Neural-network predictions for possibly hypothetical materials

Formula, Symmetry, Case, Method, Remark, Result
"melt-quenched amorphous S-Te-As (42 at.% Te and 3 at.% As, balance S)", -, -, ML-r2SCAN with HSE06's shift, a learned potential made the glass; this method failed a lab check, estimated Tauc gap 0.88 eV
As5S6, C2/m, (20-1) face, ML-DFT (r2SCAN), -, specific surface energy 0.06 J/m^2
amorphous Zr85Al15 oxynitride with 39% N, -, -, ML-r2SCAN+rVV10, a learned potential made the glass, density ρ 5.30 g/cm3
SrMgVBiO6, Pnma, "(102) surface, from the bulk band edges", ML-DFT (r2SCAN), -, ionization energy 6.36 eV
Ru, Fm-3m, dilute Al solute, ML-DFT (r2SCAN), -, solution energy relative to the elemental solute -0.97 eV
In2AlN3, Cmc2_1, N-site As, ML-r2SCAN with HSE06 band edges, further charges may be stable, (-1/0) CTL above the VBM 2.73 eV
LiAlTi2O6, Pmmm, -, ML-DFT (r2SCAN), -, formation energy from the elements -3.13 eV per atom
"BiOCl(001) [P4/nmm]/BaSnO3(110) [Pm-3m] heterostructure, lattice match 3", -, -, ML-r2SCAN+rVV10 with HSE06 band edges, -, VBM of BiOCl relative to BaSnO3 -0.51 eV